Machine-learning estimates, not calculations

surrogate r2SCAN+rVV10 predicts that cubic tantalum(111) deposited on trigonal gallium phosphate (0001) (remark: this method failed a lab check: work of separation) has an interface separation energy of 3.6 J/m2.

surrogate r2SCAN+rVV10 predicts that Fm-3m ErAs(100) on Fd-3m TiW(100) [bcc (100)] has an interface separation energy of 2.36 J/m2.

surrogate r2SCAN+rVV10 gives P63/mmc V2AlC(0001) on P6/mmm TiB2(10-11) an interface separation energy of 4.91 J/m2.

surrogate r2SCAN+rVV10 gives cubic YbPd(111) deposited on hexagonal cadmium selenide (10-10) (remark: this method failed a lab check: work of separation) an interface separation energy of 1.75 J/m2.

surrogate r2SCAN+rVV10 predicts that hexagonal scandium diboride (10-11) deposited on hexagonal erbium(10-10) has an interface separation energy of 2.87 J/m2.

surrogate r2SCAN+rVV10 predicts that hexagonal nickel antimonide (0001) deposited on rhombohedral aluminum carbide (0001) (remark: this method failed a lab check: work of separation) has an interface separation energy of 2.39 J/m2.

surrogate r2SCAN+rVV10 gives sodium oxide (111) with a CuZn(110) overlayer (remark: this method failed a lab check: a work of adhesion's change between two substrates) a work of interfacial separation per unit area of 0.74 J/m2.

surrogate r2SCAN+rVV10 predicts that orthorhombic cobalt monoboride (110) deposited on tetragonal copper zinc germanium selenide (001) (remark: this method failed a lab check: work of separation) has an interface separation energy of 1.61 J/m2.

surrogate r2SCAN+rVV10 gives hexagonal zirconium(10-11) deposited on orthorhombic InSbS3(001) (remark: this method failed a lab check: work of separation) an interface separation energy of 3.5 J/m2.

surrogate r2SCAN+rVV10 predicts that orthorhombic Pd3B(001) deposited on tetragonal titanium trialuminide (112) has an interface separation energy of 3.56 J/m2.

surrogate r2SCAN+rVV10 predicts that cubic lanthanum hafnate (110) deposited on orthorhombic lanthanum gallate (001) has an interface separation energy of 1.11 J/m2.

surrogate r2SCAN+rVV10 predicts that tetragonal niobium phosphide (001) deposited on tetragonal xenon difluoride (101) (remark: this method failed a lab check: work of separation) has an interface separation energy of 4.79 J/m2.

surrogate r2SCAN+rVV10 gives yttrium diboride (10−11) with a hafnium(0001) overlayer (remark: this method has passed no lab check, and failed one on pairs that react) a work of interfacial separation per unit area of 3.05 J/m2.

surrogate r2SCAN+rVV10 predicts that trigonal dititanium oxide (0001) deposited on cubic ZrRu(111) has an interface separation energy of 4.96 J/m2.

surrogate r2SCAN+rVV10 gives P4/nmm PrOI(001) on Pm-3m BaZrO3(100) an interface separation energy of 0.37 J/m2.

surrogate r2SCAN+rVV10 predicts that cubic YPd3(110) deposited on orthorhombic Na3AgO2(110) (remark: this method failed a lab check: work of separation) has an interface separation energy of 1.58 J/m2.

surrogate r2SCAN+rVV10 predicts that hexagonal YCu5(11-21) deposited on orthorhombic TaNi3(010) has an interface separation energy of 4.37 J/m2.

surrogate r2SCAN+rVV10 predicts that C2/m NbTe2(20-1) on F-43m InSb(110) (remark: this method failed a lab check: work of separation) has an interface separation energy of 0.3 J/m2.

surrogate r2SCAN+rVV10 predicts that rhombohedral NaInS2(10-14) deposited on cubic magnesium sulfide (100) has an interface separation energy of 0.34 J/m2.

surrogate r2SCAN+rVV10 predicts that cubic YPt3(100) deposited on orthorhombic vanadium monoboride (010) has an interface separation energy of 6.19 J/m2.

surrogate r2SCAN+rVV10 predicts that hexagonal ruthenium(0001) deposited on orthorhombic hafnium disilicide (021) has an interface separation energy of 4.62 J/m2.

surrogate r2SCAN+rVV10 predicts that hexagonal Pt2B(0001) deposited on orthorhombic dinickel silicide (001) has an interface separation energy of 3.86 J/m2.

surrogate r2SCAN+rVV10 gives orthorhombic Ru5Si3(110) deposited on cubic beryllium telluride (110) (remark: this method failed a lab check: work of separation) an interface separation energy of 1.94 J/m2.

surrogate r2SCAN+rVV10 predicts that cubic gold(111) deposited on cubic sodium iodide (100) (remark: this method failed a lab check: work of separation) has an interface separation energy of 0.47 J/m2.